Machine-learning estimates for possibly hypothetical materials.

ML-r²SCAN + spin-orbit coupling run on rhombohedral CePbRa2O6 (R-3, No. 148) finished: spin splitting of the conduction band = 0.0 meV
ML-r²SCAN + spin-orbit coupling run on triclinic CsNb2As5O18 (P-1, No. 2) finished: spin splitting of the conduction band = 0.0 meV
ML-r²SCAN + spin-orbit coupling run on trigonal K3Cl2Br (P-3m1, No. 164) finished: spin splitting of the conduction band = 0.0 meV
ML-r²SCAN + spin-orbit coupling run on tetragonal SrICl (P4/nmm, No. 129) finished: spin splitting of the conduction band = 0.0 meV